Estimated by a model fitted to DFT

β-YF3-structured YF3(001) covered by Ag(001) was studied in surrogate r²SCAN+rVV10 (remark: this method failed a lab check: a work of adhesion's change between two substrates), where its work of separation W_sep equals 0.55 J m-2.
Within surrogate r²SCAN+rVV10, V-terminated A15-structured V3Si(111) covered by Ce(111) (remark: this method has passed no lab check, and failed one on pairs that react) is found to have a work of separation W_sep of 3.19 J m-2.
Within surrogate r²SCAN+rVV10, the rhombohedral KSmS2(10-14)/tetragonal CdSnAs2(110) interface is found to have a work of separation W_sep of 0.49 J m-2.
the cubic MgAl2O4(110)/orthorhombic GdScO3(100) interface was studied in surrogate r²SCAN+rVV10, where its work of separation W_sep equals 3.05 J m-2.
Within surrogate r²SCAN+rVV10, the hexagonal AuSn(10-11)/orthorhombic LaAsTe(101) interface (remark: this method failed a lab check: work of separation) is found to have a work of separation W_sep of 1.11 J m-2.
the tetragonal Hf3Ge2(100)/hexagonal Hf5Ge3(10-10) interface was studied in surrogate r²SCAN+rVV10, where its work of separation W_sep equals 3.47 J m-2.
Within surrogate r²SCAN+rVV10, the trigonal SiTe2(0001)/orthorhombic Ag3AsS4(010) interface (remark: this method failed a lab check: work of separation) is found to have a work of separation W_sep of 0.33 J m-2.
the cubic Au(100)/cubic Ca2Ta2O7(100) interface was studied in surrogate r²SCAN+rVV10 (remark: this method failed a lab check: work of separation), where its work of separation W_sep equals 0.68 J m-2.
Within surrogate r²SCAN+rVV10, the tetragonal TiAlN2(001) [rock salt (100)]/orthorhombic OsAs2(101) interface (remark: this method failed a lab check: work of separation) is found to have a work of separation W_sep of 2.26 J m-2.
Within surrogate r²SCAN+rVV10, the orthorhombic VB(001)/orthorhombic ZrPtGe(101) interface is found to have a work of separation W_sep of 3.97 J m-2.
Within surrogate r²SCAN+rVV10, P-4m2 CdZnTe2(112) [zincblende (110)] on Imma Zn2SnO4(001) [spinel (100)] is found to have a work of separation W_sep of 0.8 J m-2.
the tetragonal IrO2(101)/cubic YZn(100) interface was studied in surrogate r²SCAN+rVV10, where its work of separation W_sep equals 6.03 J m-2.
Within surrogate r²SCAN+rVV10, the cubic MgPd(110)/orthorhombic CsPbBr3(010) interface (remark: this method failed a lab check: work of separation) is found to have a work of separation W_sep of 0.82 J m-2.
Within surrogate r²SCAN+rVV10, I-4 Cu2ZnSnS4(100) on I-42m Cu2WS4(001) is found to have a work of separation W_sep of 0.21 J m-2.
the rhombohedral Sb2TeSe2(0001)/trigonal MgI2(0001) interface was studied in surrogate r²SCAN+rVV10, where its work of separation W_sep equals 0.24 J m-2.
Within surrogate r²SCAN+rVV10, the cubic TbAs(100)/orthorhombic IrGe(011) interface is found to have a work of separation W_sep of 1.63 J m-2.